A fitted model's guesses for materials that may not exist:

compound & method & remark & formation energy per atom (ΔE_f) [eV per atom] \\
\hline
amorphous S-As-Te (17 at.% As and 9 at.% Te, balance S) & ML-r2SCAN+D3 & a learned potential made the glass & 0.04 \\